Estimates, from a fitted model

Each compound, then its ML-estimated modulus of elasticity [GPa]
Er₂Cr₂B₃: 220
Gd2FeP3: 150
ReMo₂O₆: 270
WTe (space group P213): 58
ZrNb₄CN₄: 430
V2P0.01As0.99C: 290
Al₀.₈Fe₀.₆₃₂Co₅.₆₈₈W₀.₈₈: 270
TaSn0.0696C0.8004: 380